# Approximate values from a learned model for materials that may not exist (not first-principles results)

Al0.7Ga0.3O1.5–SiGe3 interface | ML-r2SCAN with hybrid band edges (remark: a learned potential made the glass; this method failed a lab check) | conduction-edge offset (barrier for electrons): 1.41 eV
Pr0.7Ge0.3O1.35–4H-SiC interface | ML-r2SCAN with hybrid band edges (remark: a learned potential made the glass; this method failed a lab check; 4f levels left out) | conduction-edge offset (barrier for electrons): 0.18 eV
amorphous Ta2O5 on In2AsP | ML-r2SCAN with hybrid band edges (remark: a learned potential made the glass; this method failed a lab check) | conduction-edge offset (barrier for electrons): 2.19 eV
Ga0.6Al0.4O1.5–4H-SiC interface | ML-r2SCAN with hybrid band edges (remark: a learned potential made the glass; this method failed a lab check) | conduction-edge offset (barrier for electrons): -0.46 eV
amorphous Ga0.8Ba0.2O1.4 on GaAs | ML-r2SCAN with hybrid band edges (remark: a learned potential made the glass; this method failed a lab check) | conduction-edge offset (barrier for electrons): 0.44 eV
Al0.7Tm0.3O1.5–InGaAs2 interface | ML-r2SCAN with hybrid band edges (remark: a learned potential made the glass; this method failed a lab check; 4f levels left out) | conduction-edge offset (barrier for electrons): 3.00 eV
Ta0.9Be0.1O2.01N0.22–GaP interface | ML-r2SCAN with hybrid band edges (remark: a learned potential made the glass; this method failed a lab check) | conduction-edge offset (barrier for electrons): 0.52 eV
amorphous Ti0.9Tb0.1O1.95 on SiGe3 | ML-r2SCAN with hybrid band edges (remark: a learned potential made the glass; this method failed a lab check; 4f levels left out) | conduction-edge offset (barrier for electrons): 0.82 eV